Surrogate-model predictions

Formula	Theory	Remark	Work of separation [J/m²]
tetragonal Nb5Se4(110) grown on cubic Laves phase ScNi2(100)	surrogate r2SCAN+rVV10	-	2
cubic Ba2MgWO6(100) grown on tetragonal InGaAs2(001) [zincblende (100)]	surrogate r2SCAN+rVV10	-	1.5
monoclinic TiS3(10-1) grown on tetragonal Ba3SiO5(001)	surrogate r2SCAN+rVV10	-	0.8
tetragonal Nb3Si(100) grown on tetragonal CoPt(001)	surrogate r2SCAN+rVV10	-	4.7
orthorhombic YGe3(010) grown on tetragonal Y2BiO2(103)	surrogate r2SCAN+rVV10	-	1.7
CoAl(110) on ZrSi2(001)	surrogate r2SCAN+rVV10	this method has passed no lab check, and failed one on pairs that react	3.1
α-Mg3Sb2(0001) grown on cubic AlP(100)	surrogate r2SCAN+rVV10	-	1.4
body-centered tetragonal In(101) grown on monoclinic Ta2O5(100)	surrogate r2SCAN+rVV10	this method failed a lab check: work of separation	0.6